None of the values below was calculated or measured; each is a machine-learned estimate of what the named method would yield. Some random noise has been added.

In the case of the Pd interstitial located at the Si(001)/amorphous Al2Ti2O7 boundary (remark: an idealized interface; a learned potential made the glass), the segregation energy (best interface site versus semiconductor bulk, negative values favour pile-up) from ML-r2SCAN is about -0.5 eV.
Question: For a single Ni interstitial sitting between the Hf5Ga3 (relaxed from COD 1523286) film and the Si(001) surface (remark: an idealized interface), what is the interface segregation energy (referenced to the dopant inside the semiconductor, negative if the best interface site attracts it) in ML-r2SCAN? Answer: about -1.9 eV.
In the case of a single H interstitial at the interface that Ge(110) forms with V3Ge (remark: an idealized interface), the energy of segregation (dopant at the optimal interface site minus dopant in the semiconductor) from ML-r2SCAN is -1.72 eV.
Density functional theory with ML-r2SCAN puts the segregation energy (dopant energy at the best interface site minus that inside the semiconductor) for an interstitial Li atom at the SiGe(001) face beneath a layer of V5Si3 (remark: an idealized interface) at -1.3 eV.
